Approximate values from a learned model for real and hypothetical materials

- orthorhombic SrMg₂WN₄ [Pmn2₁]: ML-DFT-r2SCAN static dielectric constant 10.1
- orthorhombic Zn₃TeO₆ [Pna2₁]: ML-DFT-r2SCAN static dielectric constant 14.3
- tetragonal MgZn₃Se₄ [I-42m]: ML-HSEsol static dielectric constant 8.4
- rhombohedral MgZnSeS [R-3m]: ML-DFT-r2SCAN static dielectric constant 11.1
- Ca2AlGeP [P21/m]: ML-r2SCAN and r2SCAN+rVV10 static dielectric constant 21.1
- hexagonal CoPb₂F₆ [P6₃/mmc]: ML-r2SCAN0 static dielectric constant 29.5
- orthorhombic RbPoO₂(VO₃) [Pmn2₁]: ML-r2SCAN and HSE06 static dielectric constant 14.5
- tetragonal Tl₂OsCl₆ [I4/mmm]: ML-r2SCAN and r2SCAN+rVV10 static dielectric constant 12.2
- NdAgSe2 [P-421m]: ML-r2SCANh static dielectric constant 16.2
- monoclinic Cr₂WO₆ [Cm]: ML-PBEsol+U static dielectric constant 15.8
- monoclinic K₃Np₆Mn₂Bi₂O₂₆ [P2₁/c]: ML-r2SCAN+U and HSE06 static dielectric constant 18.4
- Ca3Si2S7 [P21/c]: ML-DFT-r2SCAN static dielectric constant 12.1
- tetragonal CuMg₂InSe₄ [I-42m]: ML-r2SCAN and r2SCAN+rVV10 static dielectric constant 8.6
- Ca3Be2O5 [Immm]: ML-PBEsol+U static dielectric constant 14.4
- monoclinic KNb₃O₈ [Cm]: ML-DFT-r2SCAN static dielectric constant 26.5
- RbSO4F [P-1]: ML-r2SCAN+U and HSE06 static dielectric constant 4.71
- hexagonal In₂Ga₃O₆N [P6₃mc]: ML-DFT-r2SCAN static dielectric constant 10.9
- hexagonal Ca₃C₃Se [P-6m2]: ML-DFT-r2SCAN static dielectric constant 16.0
- orthorhombic CuCd₂GaSe₄ [Pmn2₁]: ML-r2SCAN and r2SCAN+rVV10 static dielectric constant 10.8
- monoclinic Ca₄Mn₃Be₂V₃O₂₁ [Cc]: ML-r2SCAN+U, with HSE06's ε∞ static dielectric constant 12.3
- monoclinic LiPS₃ [C2/m]: ML-DFT-r2SCAN static dielectric constant 8.2
- monoclinic Ba₂TeS₅ [Cm]: ML-r2SCAN and r2SCAN+rVV10 static dielectric constant 15.3
- monoclinic Na₄Ni₃MnO₈ [Cm]: ML-r2SCAN+U and HSE06 static dielectric constant 10.5
- triclinic NaLuSnO₄ [P-1]: ML-DFT-r2SCAN static dielectric constant 11.4
- rhombohedral K₄BiPu₃S₈ [R-3m]: ML-r2SCAN and r2SCAN+rVV10 static dielectric constant 15.1
- triclinic Mg₇V₃NiGeH₉O₈ [P1]: ML-r2SCAN+U, with HSE06's ε∞ static dielectric constant 11.4
- monoclinic CaZn₃O₄ [Cm]: ML-B3LYP static dielectric constant 8.8
- Ca2PtF6 [C2]: ML-DFT-r2SCAN static dielectric constant 6.9
- tetragonal BaMg₂As₂ [I4/mmm]: ML-r2SCAN and r2SCAN+rVV10 static dielectric constant 19.6
- orthorhombic Li₃PS₄ [Pmn2₁]: ML-DFT-r2SCAN static dielectric constant 6.18
- trigonal YCrSeO₆ [P-31c]: ML-r2SCAN+U and HSE06 static dielectric constant 12.8
- orthorhombic GaF₃ [Cmcm]: ML-DFT-r2SCAN static dielectric constant 5.36